Values estimated by a neural network for possibly hypothetical materials (not simulated directly).

Fd-3m Gd2Ti2O7(100) on a F-43m TiPtSn(110) substrate, lattice match 2 / ML-r²SCAN+rVV10 with HSE06 band edges (remark: 4f levels left out) / Ev(Gd2Ti2O7) - Ev(TiPtSn): -3.59 eV
amorphous Ni71Al24Ca5 oxide / ML-r²SCAN+rVV10 (remark: a learned potential made the glass) / tensile modulus: 112 GPa
Ca in Pt at 450 K / ML-r²SCAN / segregation free energy at grain boundaries (ΔF_seg): -0.89 eV
Ag(001)–tugarinovite-type WO2(111) interface / ML-r²SCAN+rVV10 (remark: this method failed a lab check) / interfacial work of separation: 1.22 J m⁻²
amorphous AsSbTeS (atomic ratio As:Sb:Te:S = 27:21:33:19) / ML-r²SCAN+rVV10 (remark: a learned potential made the glass) / density ρ: 5.07 g/cc
CsGaAs2O7 [P-1] / ML-r²SCAN / electron band mass: 0.45 m_e
GdSi in contact with AlGaN2(000-1) / ML-r²SCAN with HSE06 band edges (remark: this method failed a lab check; 4f levels left out) / n-type barrier height: 1.80 eV
Pu2Th2MnAsC [I4/m, no. 87] / ML-r²SCAN / E_f: -0.59 eV per atom